Source of all values: a machine-learned model estimating the named method's output, not calculations or measurements. Some random noise has been added.

The table lists the ML-r2SCAN meta-GGA work of adhesion (energy per area to part the interface into relaxed surfaces, leaving the impurity where the energy is lower) for Ag(001) in contact with tugarinovite-type WO$_2$(111) across an interface containing 2.7e14 atoms/cm² of F (remark: not checked against measurements) as 0.5 J m⁻².
Turning to an interstitial H atom where Na meets Si(001) (remark: an idealized interface), the ML-r2SCAN meta-GGA segregation energy (final minus initial energy as the dopant leaves the semiconductor interior for the best interface site) amounts to -1.8 eV.
The ML-HSE06 hybrid DFT functional places the binding energy (neutral defects, positive if bound) for the $\mathrm{Na_{Hf}}$–$\mathrm{F_{i}}$ complex in monoclinic hafnium dioxide at 0.3 eV.
[ML-HSE06 hybrid DFT] The Eb (energy cost of separating the pair) for neutral pair from neutral constituents for a complex of a substitutional Pd impurity and a substitutional Pd impurity in Si is 0.8 eV.
The predicted binding energy of the complex (neutral pair from neutral constituents, isolated defects minus complex) for Ca on Si's site next to interstitial Na in diamond cubic Si (Fd-3m), using ML-HSE06 hybrid DFT, is 1.9 eV.
Checked the ML-r2SCAN meta-GGA interface segregation energy (referenced to the dopant inside the semiconductor, negative if the best interface site attracts it) for substitutional B on the Si site at the interface between Al$_{0.6}$Si$_{0.4}$O$_{1.7}$ and Si(001) (remark: an idealized interface; a learned potential made the glass) and got 0.0 eV.
In the case of Ag(111) on HfO$_2$(111) (baddeleyite type) with 10.3 C atoms per square nanometre where the two meet (remark: not checked against measurements), the relaxed work of separation (impurity left on the energetically preferred surface) from ML-r2SCAN meta-GGA is 0.6 J m⁻².
Within ML-r2SCAN meta-GGA, the segregation energy (negative when the best interface site is more stable than a site inside the semiconductor) for interstitial Li at the Pt/Si(111) interface (remark: an idealized interface) comes to -0.75 eV.
The ML-HSE06 hybrid DFT functional places the binding energy E_b (positive means attraction) for neutral defects for the Ag_Ge–Na_Si complex in zinc-blende SiGe (an ordered alloy) at 1.2 eV.
For one N atom in place of a host Si atom at the interface of SiGe(001) with an overlayer of NiGe (MnP type) (remark: an idealized interface), the ML-r2SCAN meta-GGA minimum segregation energy (interface minus semiconductor interior, at the most favourable site) is -1.3 eV.
